All results below come from a machine-learned surrogate that estimates what the named method would give; none is a calculation or measurement. Some random noise has been added.

In ML-estimated DFT-r2SCAN, the segregation energy (best interface site versus semiconductor bulk, negative values favour pile-up) associated with substitutional silicon located at the Ge(110)/LaSi (FeB type) boundary (remark: an idealized interface) is -0.1 eV.
The ML-estimated DFT-r2SCAN relaxed work of separation (cost per unit area of detaching the film, with the impurity on the more favourable face) for the Cu(111)/Zr-terminated ZrB2(0001) (aluminium diboride structure) interface with 6.6 titanium atoms per square nanometre (remark: not checked against measurements) is 3.61 J m⁻².
Density functional theory with ML-estimated r2SCAN+rVV10 puts the separation energy per unit area (after relaxation, impurity kept on the side that minimizes the energy) for Ir(111) on VN(001) (rock salt structure) with chlorine at a dose of 8.7e14 cm^-2 trapped beneath the film (remark: this method has passed no lab check, and failed one on pairs that react) at about 1.1 J m⁻².
Question: For the Mo_i defect sitting between the TaV2 film and the Si(110) surface (remark: an idealized interface), what is the minimum segregation energy (interface minus semiconductor interior, at the most favourable site) in ML-estimated DFT-r2SCAN? Answer: about -3.9 eV.
Property: segregation energy (best interface site versus semiconductor bulk, negative values favour pile-up); system: the boron interstitial located at the Si(110)/ZrSi2 boundary (remark: an idealized interface); ML-estimated DFT-r2SCAN value: -3.1 eV.
For the work of separation of an overlayer of Mo(110) on BaO-terminated BaTiO3(001) (cubic perovskite structure) with 0.33 ML of manganese at the buried interface (remark: this method failed a lab check: a work of adhesion's change between two substrates), ML-estimated r2SCAN+rVV10 yields 1.74 J m⁻².
ML-estimated DFT-HSE06 predicts the pairwise binding energy for one cobalt atom adsorbed on the sheet in the first coordination shell of an adsorbed sodium atom in 1L MoTe2 (remark: all defects neutral) to be 1.43 eV.
